- triclinic PbZn15Si8O32 (P1, #1): ML-r2SCAN meta-GGA estimated band-gap energy 2.59 eV
- LiBSe2 (P-1): ML-r2SCAN+rVV10 enthalpy of formation -0.61 eV atom⁻¹